Machine-learning estimates, not calculations

{"compound": "4H-SiC", "system": "Sc occupying one Si site with substitutional Y on the Si site as its nearest neighbour", "method": "ML-estimated HSE06", "binding energy (attraction positive) for Sc_Si(-1) + Y_Si(0) → Sc_Si–Y_Si(-1) [eV]": 0.03}
{"compound": "monoclinic HfO2", "system": "N_O-N_O pair", "method": "estimated HSE06", "remark": "shallow levels aren't counted", "+6/+4 level relative to the VBM [eV]": 0.49}
{"compound": "tetragonal ZrO2", "system": "N_int^-1", "method": "ML-estimated r2SCAN", "migration barrier [eV]": 1.12}
{"compound": "diamond cubic Si", "space_group": "Fd-3m", "system": "complex of an interstitial O atom and an extra Cu atom between lattice sites at nearest-neighbour separation", "method": "ML-HSE06", "neutral-state association energy [eV]": 0.24}
{"compound": "Al2O3", "space_group": "C2/m", "system": "N migration by the interstitial mechanism, θ-phase, charge +3", "method": "ML-HSE06", "migration barrier [eV]": 1.26}
{"compound": "Cu2O", "space_group": "Pn-3m", "system": "Re migration by the interstitial mechanism, cuprite, charge 0", "method": "surrogate r2SCAN", "rate-limiting migration barrier [eV]": 0.91}
{"compound": "zinc-blende ZnS", "system": "Br substituting for S paired with Cu replacing a Zn atom", "method": "ML-estimated HSE06", "complex binding energy, Br_S(+1) + Cu_Zn(-1) → Br_S–Cu_Zn(0) [eV]": 0.85}
{"compound": "HfZrO4", "space_group": "Pc", "system": "W on the Hf sublattice next to the Ag_Zr substitutional defect, an ordered alloy", "method": "ML-estimated HSE06", "neutral-state association energy [eV]": 5.11}
{"compound": "B4 ZnO", "system": "Cu_Zn substitutional defect and substitutional Zr on the Zn site on neighbouring sites", "method": "ML-HSE06", "binding energy when E_F lies at the valence band's top [eV]": -0.05}
{"compound": "β-Si3N4", "system": "nearest-neighbor pair of As substituting for Si and As substituting for Si", "method": "ML-predicted HSE06", "binding energy (positive if they attract) (As_Si(-1) + As_Si(+1) → As_Si–As_Si(0)) [eV]": 1.08}
{"compound": "wurtzite GaN", "system": "nearest-neighbor pair of Ta in place of one Ga atom and Al in place of one Ga atom", "method": "ML-estimated HSE06", "binding energy (attraction positive) for Al_Ga(0) + Ta_Ga(+1) → Al_Ga–Ta_Ga(+1) [eV]": 0.03}
{"compound": "YOF", "space_group": "R-3m", "system": "Zr migration by the interstitial mechanism, rhombohedral, charge +2", "method": "estimated HSE06", "migration barrier [eV]": 1.76}
{"compound": "hexagonal La2O3", "system": "complex formed by a lithium atom occupying a lanthanum lattice site and a vanadium interstitial", "method": "ML-HSE06", "E_bind (energy released on pairing) for Li_La[2−] + vanadium_i[2+] → (Li_La-vanadium_i)[0] [eV]": 1.6}
{"compound": "rutile SnO2", "space_group": "P42/mnm", "system": "Zr_Sn-N_i pair", "method": "surrogate HSE06", "binding energy (positive if they attract) (between neutral defects) [eV]": 0.46}
{"compound": "zinc-blende GaAs", "system": "Ni_Ga-Li_i pair", "method": "estimated HSE06", "binding energy for all-neutral constituents [eV]": 1.55}
{"compound": "ZB InP", "system": "In on P's site next to Y on In's site", "method": "ML-predicted HSE06", "charge-neutral pair binding energy [eV]": 0.16}
{"compound": "hexagonal BN", "system": "Re substituting for B as a nearest neighbour of the Sn-on-B substitution", "method": "estimated HSE06", "binding energy (positive if they attract) (Re_B(-1) + Sn_B(-1) → Re_B–Sn_B(-2)) [eV]": 0.64}
{"compound": "diamond", "system": "nearest-neighbour configuration of a single O interstitial and the N_C substitutional defect", "method": "surrogate HSE06", "binding energy when E_F lies at mid-gap [eV]": 2.04}
{"compound": "wurtzite AlN", "system": "complex of chlorine replacing a nitrogen atom and the nitrogen vacancy", "method": "ML-predicted HSE06", "remark": "shallow levels aren't counted", "0/-1 level, VBM-referenced [eV]": 5.11}
{"compound": "GeO2", "space_group": "P3121", "system": "interstitially diffusing Br in the +3 charge state, α-quartz", "method": "estimated r2SCAN", "migration barrier [eV]": 1.19}
{"compound": "rutile TiO2", "space_group": "P42/mnm", "system": "nearest-neighbour pair of As at a site normally held by O and F on the O sublattice", "method": "estimated HSE06", "association energy for As_O(+3) + F_O(+1) → As_O–F_O(+4) [eV]": 0.11}
{"compound": "antiferrodistortive SrTiO3", "system": "substitutional calcium on the titanium sublattice paired with iron replacing a titanium atom", "method": "ML-HSE06", "binding energy associated with Ca_Ti(-2) + Fe_Ti(-2) → Ca_Ti–Fe_Ti(-4) [eV]": -0.28}